Q: What does ML-r²SCAN+rVV10 give for P4/mmm MnIr(112) on I-42d CuGaS2(101), fit 2 (remark: this method failed a lab check)?
A: The work of separation (WoS) is 2.2 J/m2.

Task: estimate the ML-r²SCAN+rVV10 result for a TiN (100)/Bi2S3 (100) stack (remark: this method failed a lab check).
Answer: work of separation (WoS) 0.7 J/m2

Q: What does ML-r²SCAN+rVV10 give for a PbS (100)/MgBe2N2 (10-11) stack (remark: this method failed a lab check)?
A: The work of separation (WoS) is 0.5 J/m2.

Task: estimate the ML-r²SCAN+rVV10 result for a TiGe2 (111)/PbSe (100) stack (remark: this method failed a lab check).
Answer: work of separation (WoS) 0.6 J/m2

Q: What does ML-r²SCAN+rVV10 give for a CaI2 (0001)/Zr5Ge3 (0001) stack (remark: this method failed a lab check)?
A: The work of separation (WoS) is 0.7 J/m2.

Q: What does ML-r²SCAN+rVV10 give for Immm Ti3B4(001) on F-43m TiPtGe(110) (remark: this method failed a lab check)?
A: The work of separation (WoS) is 3.2 J/m2.

Task: estimate the ML-r²SCAN+rVV10 result for a CdF2 (111)/Ta2O5 (100) stack (remark: this method failed a lab check).
Answer: work of separation (WoS) 1.3 J/m2

Task: estimate the ML-r²SCAN+rVV10 result for I4/mmm Cs2HgO2(101) on Aea2 Si2CN4(100) (remark: this method failed a lab check).
Answer: work of separation (WoS) 0.7 J/m2

Q: What does ML-r²SCAN+rVV10 give for a CuTe (001)/Bi2TeO6 (010) stack (remark: this method failed a lab check)?
A: The work of separation (WoS) is 0.3 J/m2.

Task: estimate the ML-r²SCAN+rVV10 result for an In (110)/Bi2Ru2O7 (111) stack, fit 2 (remark: this method failed a lab check).
Answer: work of separation (WoS) 1.5 J/m2

Q: What does ML-r²SCAN+rVV10 give for a Mo2C (111)/InSbS3 (001) stack (remark: this method failed a lab check)?
A: The work of separation (WoS) is 2.3 J/m2.

Q: What does ML-r²SCAN+rVV10 give for a FeRh (100)/NdSe (100) stack (remark: this method failed a lab check)?
A: The work of separation (WoS) is 2.4 J/m2.